These calculated values have been blurred a little, so none is exact.

Entry for In_i diffusion in polar orthorhombic hafnium dioxide (q=+1): approximate DFT-r2SCAN upper-bound migration barrier for 3D percolation = about 1.83 eV.
The value we adopt for the approximate DFT-r2SCAN 3D migration energy barrier Em of Ta_i diffusion in zinc-blende indium(III) phosphide (q=+4, unpaired electrons: 1) is about 1.9 eV.
Evaluating the unrelaxed W_sep for the a-Al2O3–Ba interface (remark: a learned potential made the glass) with approximate DFT-r2SCAN gives about 3.1 J m-2.
The entry for Au_i diffusion in rutile stannic oxide (q=+1) records the approximate DFT-r2SCAN upper-bound migration barrier for 3D percolation as about 0.61 eV.
Question: For Cu as an interstitial at the interface of In0.5Al0.5P on In0.5Ga0.5P(001) (1.55×10¹⁴ per cm²), what is the segregation energy from bulk In0.5Al0.5P in approximate DFT-r2SCAN? Answer: about 0.01 eV.
Property: (2-/-) defect level above the top of the valence band; system: the Zr–Hf complex (Zr_La–Hf_La) in A-type lanthanum(III) oxide (remark: a level of Hf_La–Zr_La(-1) may be missing); approximate PBE0 value: 6.2 eV.
The approximate r²SCAN with HSE06 band edges data give the electron barrier height for Ge(110) covered by HfH2 (remark: this method failed its lab check) as about 0.23 eV.
